| formula | symmetry | case | functional | remark | result |
|---|---|---|---|---|---|
| BaCuO2 | P4/mmm | - | ML-PBEsol+U | without LO-TO splitting | highest-frequency Γ mode without LO–TO splitting 469 cm-1 |
| monoclinic HfGaSiO2 | C2/m, No. 12 | - | ML-r2SCAN | - | estimated band gap 0.00 eV |
| cubic iron diphosphide | Pa-3, No. 205 | - | ML-r2SCAN | - | electronic contribution to the dielectric constant from r2SCAN 20.5 |
| C15H15ClN4O4 | P-1 | - | ML-HSE06 | - | estimated band gap 3.18 eV |
| rhombohedral MgSeO4·2H2O | R3, No. 146 | - | ML-r2SCAN | without LO-TO splitting | highest-frequency Γ mode without LO–TO splitting 3600 cm-1 |
| Ga2P4O9 | Pbcm | - | ML-r2SCAN+rVV10 | - | me* 1.19 m0 |
| triclinic Ba2Y12Al3Si9 | P1, No. 1 | - | ML-r2SCAN | - | E_form -0.68 eV atom⁻¹ |
| orthorhombic Ta3B | Pca21, No. 29 | Ta/B site exchange, charge: 0 | ML-r2SCAN | - | defect formation energy E_form of a closely spaced antisite pair 4.70 eV |
| (110)-oriented cubic LuNi2Sn surface | Fm-3m, No. 225 | - | ML-r2SCAN | - | surface energy per unit area 1.25 J m⁻² |
| amorphous Te34Sn33As33 oxide | - | - | ML-r2SCAN+rVV10 | a learned potential made the glass | ΔE_form -1.45 eV atom⁻¹ |
| cubic YPt2(110)/rhombohedral B6P(10-11) interface, coincidence cell 2 | - | - | ML-r2SCAN+rVV10 with HSE06 band edges | this method failed a lab check | φBn 1.58 eV |
| monoclinic Si8IrRu3Rh4 | Cm, No. 8 | - | ML-r2SCAN | - | free-carrier plasma frequency 3.47 eV |
| interface of Ba0.5Sr0.5Sn0.5Ti0.5O3 with BaTiO3 on a (001) K0.5Ag0.5TaO3 substrate | - | - | an ML model of a dielectric-dependent hybrid with spin–orbit coupling | this method failed a lab check | hole barrier from Ba0.5Sr0.5Sn0.5Ti0.5O3 into BaTiO3 -0.61 eV |
| tetragonal ordered CdTe0.8Se0.2 | I-4, No. 82 | neutral vacancy on the cadmium sublattice, Cd-rich conditions | ML-r2SCAN+rVV10 | - | E_f 2.91 eV |
| Hf3Ni5 | Cmcm | - | ML-r2SCAN | - | free-carrier plasma frequency 2.89 eV |
| monoclinic ZnGeAsP | Cc, No. 9 | lithium atom occupying a zinc lattice site | ML-HSE06 | further charges may be stable | E(0/−) - E_VBM 0.02 eV |